Machine-learning estimates, not calculations

estimated r2SCAN+rVV10 gives P4/mmm CoPt(001) on F-43m BN(110) (remark: this method failed a lab check: work of separation) a work of separation of 2.5 J/m².
estimated r2SCAN+rVV10 gives Zr3Si(110) [P42/n] on a Ni3Sn4(100) [C2/m] substrate a work of separation of 3.52 J/m².